Machine-learning estimates, not calculations

With ML-r2SCAN+rVV10, we obtain for a V2B3(111)/LaCu2(10-10) stack a work of separation of 3.1 J/m². With ML-r2SCAN+rVV10, we obtain for Fm-3m Al(100) on Fm-3m Pt(110) a work of separation of 5.36 J/m². With ML-r2SCAN+rVV10, we obtain for a TaSi2(0001)/Nb3Pt(111) stack a work of separation of 4.26 J/m². Calculations on an AlAs(110)/LiBr(100) stack with ML-r2SCAN+rVV10 yield a work of separation of 0.39 J/m².